# Approximate values from a learned model for possibly hypothetical materials

When TiCr2 on O-terminated diamond(110) is calculated with ML-r2SCAN with HSE06 band edges (remark: this method failed a lab check), the electron barrier is 3.07 eV. When the interface between Ti2Pd and CdS(000-1) is calculated with ML-r2SCAN with HSE06 band edges (remark: this method failed a lab check), the electron barrier is 0.25 eV. We ran ML-r2SCAN with HSE06 band edges on the interface between Pt5Ga3 and InAs(100) (remark: this method failed a lab check) and found that its electron barrier is -0.31 eV. We ran ML-r2SCAN with HSE06 band edges on the interface between YCu2 and AlGaSb2(001) (remark: this method failed a lab check) and found that its electron barrier is 0.18 eV. We ran ML-r2SCAN with HSE06 band edges on the interface between VP and diamond(110) (remark: this method failed a lab check) and found that its electron barrier is 4.24 eV. When Ta2Ni on O-terminated diamond(110) is calculated with ML-r2SCAN with HSE06 band edges (remark: this method failed a lab check), the electron barrier is 3.04 eV. When the interface between HfSi and AlGaN2(0001) is calculated with ML-r2SCAN with HSE06 band edges (remark: this method failed a lab check), the electron barrier is 1.37 eV. When Ta2Co on Si(001), with segregated Er is calculated with ML-r2SCAN with HSE06 band edges (remark: this method failed a lab check; 4f levels left out), the electron barrier is 0.37 eV.